Machine-learning estimates, not calculations

Crystal, Symmetry, System, Method, Remark, Result
4H-SiC, -, vanadium incorporated on the Si sublattice complexed with a Cl interstitial, ML-predicted hybrid DFT (HSE06), shallow levels aren't counted, E(0/2−) - E_VBM 2.86 eV
monoclinic HfO2, -, -5 state of vacancy-assisted In on Hf sites (with V_Hf), ML-predicted r2SCAN, -, long-range migration barrier 2.25 eV
2H-MoS2, P63/mmc, Be-on-Mo substitution paired with Nb occupying one Mo site at nearest-neighbour distance, ML-HSE06, shallow levels aren't counted, ε(-1/-2) − E_V 0.73 eV
diamond cubic Si, -, Li_i interstitial beside Be in place of one Si atom, ML-estimated HSE06, -, binding energy of the neutral pair 2.13 eV
alpha-Al2O3, R-3c, nearest-neighbour pair of O at an interstitial site and substitutional Se on the O site, estimated HSE06, shallow levels aren't counted, transition level above valence band (+3/+2) 0.74 eV
C, Fd-3m, "interstitial Pd atom with charge +2, diamond-cubic", ML-predicted r2SCAN, -, migration barrier 3.33 eV
zinc-blende GaP, -, nearest-neighbor pair of Sc substituting for Ga and In substituting for Ga, estimated HSE06, -, charge-neutral pair binding energy 0.01 eV
bixbyite In2O3, -, W_In-V_O pair, ML-predicted HSE06, -, Fermi-level-dependent binding energy at the conduction band's bottom 0.15 eV
bromellite (BeO), -, complex of yttrium at a beryllium site and a chlorine atom at an interstitial site, estimated HSE06, shallow levels aren't counted, E(+1/0) − E_VBM 4.83 eV
MgO, Fm-3m, 1NN complex of the Mg monovacancy with Y occupying one Mg site, ML-HSE06, -, neutral complex dissociation energy 6.51 eV
ZnTe, F-43m, "interstitially diffusing Ga in the +3 charge state, zinc-blende", surrogate r2SCAN, -, rate-limiting migration barrier 0.97 eV
α-quartz SiO2, P3221, complex of Fe at an interstitial site and substitutional P on the O site at nearest-neighbour separation, ML-predicted HSE06, shallow levels aren't counted, transition level for 0/-1 relative to the VBM 5.85 eV
HfZrO4, Pc, "Si on Zr's site next to Ta on Hf's site, an ordered alloy", estimated HSE06, -, equilibrium binding energy at the conduction band's bottom -0.65 eV
hexagonal BN, -, O_N-Ti_B pair, ML-HSE06, -, binding energy (positive if they attract) (O_N(-1) + Ti_B(-1) → O_N–Ti_B(-2)) 2.35 eV
wurtzite GaN, P63mc, aluminum on the gallium site paired with phosphorus replacing a gallium atom, ML-estimated HSE06, -, binding energy of the complex formed via Al_Ga(0) + P_Ga(+2) → Al_Ga–P_Ga(+2) -0.03 eV
hexagonal La2O3, -, Si on La's site next to Ti on La's site, surrogate HSE06, shallow levels aren't counted, transition level below conduction band (+1/0) 1.04 eV
cubic Y2O3, Ia-3, substitutional Mo on the Y site directly beside one Li atom in an interstitial position, ML-HSE06, -, energy released by the reaction Mo_Y(+1) + Li_i(+1) → Mo_Y–Li_i(+2) -0.01 eV
2H-AlN, -, nearest-neighbor pair of Li on the Al site and substitutional As on the N sublattice, surrogate HSE06, shallow levels aren't counted, E(+4/+3) − E_VBM 0.69 eV
β-Si3N4, -, complex of a hafnium atom occupying a silicon site and interstitial carbon, ML-predicted HSE06, shallow levels aren't counted, transition level above valence band (+1/0) 2.03 eV
monoclinic ZrO2, P21/c, P_Zr substitution beside a carbon atom occupying an oxygen site, ML-predicted HSE06, -, reaction energy gain for C_O(-2) + P_Zr(-1) → C_O–P_Zr(-3) 0.73 eV
sinoite (Si2N2O), -, Ca on Si's site next to interstitial Fe, ML-predicted HSE06, shallow levels aren't counted, transition level above valence band (+2/+1) 0.01 eV
zinc-blende CdTe, -, nearest-neighbor pair of a V_Te vacancy and bromine at a tellurium site, ML-estimated HSE06, -, "energy lowering upon pairing, Br_Te(+1) + v_Te(0) → Br_Te–v_Te(+1) 0.28 eV"
rutile SnO2, -, one Hf atom in place of a host Sn atom next to C occupying one O site, ML-estimated HSE06, -, binding energy of the complex formed via C_O(+2) + Hf_Sn(0) → C_O–Hf_Sn(+2) 0.07 eV
β-Ga2O3, -, interstitial Cr next to interstitial Cr, ML-HSE06, shallow levels aren't counted, +4/+2 level below the conduction band minimum 1.95 eV
ZB GaAs, -, Li_Ga-Ni_i pair, estimated HSE06, shallow levels aren't counted, ε(-1/-2) − E_V 0.85 eV
WS2, P63/mmc, "interstitial Ga atom carrying total charge +3, bulk 2H", ML-estimated r2SCAN, -, activation energy for migration 1.04 eV
rhombohedral LaAlO3, -, substitutional Ba on the La site and one Cd atom in place of a host Al atom on neighbouring sites, estimated HSE06, shallow levels aren't counted, transition level above valence band (0/-1) 0.69 eV
InGaZnO4, P2/m, "1NN complex of substitutional K on the Ga site with a single Be atom replacing Ga, an ordered alloy", surrogate HSE06, -, binding energy (positive if they attract) (Be_Ga(0) + K_Ga(+1) → Be_Ga–K_Ga(+1)) 1.58 eV
InGaAs2, P-4m2, "tungsten migration by the interstitial mechanism, ordered zinc-blende, charge +2", surrogate HSE06, -, migration barrier 0.99 eV
tetragonal GeO2, -, La atom occupying a Ge site paired with an O vacancy, estimated HSE06, -, binding energy at E_F = the conduction band's bottom 1.08 eV
wurtzite ZnO, -, nearest-neighbour configuration of one Sr atom in place of a host Zn atom and a single Cl atom replacing O, estimated HSE06, -, energy gain upon Cl_O(+1) + Sr_Zn(0) → Cl_O–Sr_Zn(+1) -0.06 eV
ZB InP, -, Ag on In's site next to interstitial O, estimated HSE06, -, binding energy (positive if they attract) (Ag_In(-2) + O_i(0) → Ag_In–O_i(-2)) -0.01 eV